Estimated by a model fitted to DFT

Crystal  Space group  System  Method  Remark  Result
monoclinic ZrO2  -  interstitial N atom adjacent to a single Sc atom replacing Zr  ML-estimated HSE06  shallow levels aren't counted  depth of the +1/0 level below the CBM 2.96 eV
WS2  -  Be on interstitial sites, q = 0, bulk 2H  ML-predicted HSE06  -  energy barrier for diffusion (excluding formation) 0.85 eV
Ge  Fd-3m  substitutional F on the Ge sublattice diffusing with a Ge vacancy with charge -1, diamond-cubic  estimated r2SCAN  -  migration barrier 1.36 eV
zinc-blende AlAs  F-43m  Ga on Al's site next to interstitial Cr  ML-predicted HSE06  shallow levels aren't counted  +2/+1 ionization level above the VBM 0.37 eV
hcp Ru  -  Cr_Ru–V_Ru complex  estimated r2SCAN  -  energy barrier for diffusion (excluding formation) 2.16 eV
monoclinic HfO2  -  Mg_Hf-Na_Hf complex  ML-predicted HSE06  -  binding energy of the pair in charge state 0 1.16 eV
α-quartz SiO2  -  Sr_Si substitutional defect and the K_i defect side by side  ML-predicted HSE06  shallow levels aren't counted  0/-1 level relative to the VBM 2.44 eV
zinc-blende GaAs  F-43m  complex of aluminum at a gallium site and a carbon atom occupying a gallium site  estimated HSE06  -  binding energy (attraction positive) for Al_Ga(0) + C_Ga(-1) → Al_Ga–C_Ga(-1) 0.11 eV
wurtzite ZnO  -  Al on the Zn site paired with Si at an O site  ML-estimated HSE06  -  stabilization energy of the pair in Al_Zn(+1) + Si_O(+2) → Al_Zn–Si_O(+3) -1.04 eV
c-In2O3  -  Sr_In substitutional defect as a nearest neighbour of one Zn atom in place of a host In atom  surrogate HSE06  -  equilibrium binding energy at the conduction band's bottom -0.23 eV
cubic Sc2O3  -  complex of O replacing a Sc atom and a Na_i interstitial  ML-predicted HSE06  -  pair binding energy (O_Sc(+1) + Na_i(+1) → O_Sc–Na_i(+2)) 0.56 eV
4H-SiC  -  nearest-neighbor pair of a Cr_i interstitial and a vacant C site  estimated HSE06  shallow levels aren't counted  ε(+3/+2) measured down from the conduction band edge 2.91 eV